Estimates, from a fitted model

ML-estimated Poisson ratio:
YNbFe (Im-3m, cubic) = 0.34
ClTiV = 0.24
Ni0.1Zn0.9 = 0.30
Sm2BaAl2S7 = 0.27
KLi2(OH)3 = 0.24
SrAg0.94Al0.06 = 0.31
Nb3AlC = 0.27
Ba0.42Ni4Sb4.61Sn7.39 = 0.28
ZnTiNi2Bi2 (F-43m, cubic) = 0.30
HfTe0.0774N0.8896 = 0.26
Si4NbO4N = 0.27
Ti2Fe4SnC3 = 0.27
MnCuC4N4 = 0.40
Zn2F = 0.33
Se4N2O15 = 0.29
Al1.98Mn0.02O3 = 0.24
TmFe12P6 = 0.29
SeC = 0.30
Hf0.99Mn0.01C0.91 = 0.17
FePCl0.8S0.2 = 0.20
KGa (P-43n) = 0.28
NCoGe = 0.25
LuSi3.13Ni0.51Cu0.17 = 0.24
Rh3Zn = 0.32